According to ML-hybrid DFT (HSE06), ZnBe4Te4S (space group R3m) has a volume of 21.9 Å³/atom.

According to ML-r²SCAN+rVV10, CuScSe2 (space group P3m1) has a bulk over shear modulus of 2.28.

According to ML-r²SCAN+rVV10, Pd(001) on SiC(10−10) (4H structure) (remark: this method failed a lab check) has a contact angle of 36 degrees.

According to ML-PBEsol+U, Eu2SiO4(CO3) (space group P-1) has an electronic polarisability of 15.8 Å³ per formula unit.

At the ML-r²SCAN+rVV10 level, Ni(111) on RuSi(110) (caesium chloride structure) (remark: this method failed a lab check) shows a contact angle of 44 degrees.

According to ML-DFT (r2SCAN), TaAg2Ga (space group Cmcm) has a resistivity times mean free path along worst axis of 24.0 ×10⁻¹⁶ Ω m².

According to ML-DFT (r2SCAN), Lu3CoO6 (space group R-3) has a hole polaron mass of 11.6 m_e.

At the ML-DFT (r2SCAN) level, Tl2O2H2SeCl4 (space group Cmc21) shows a hole Frohlich coupling of 6.0.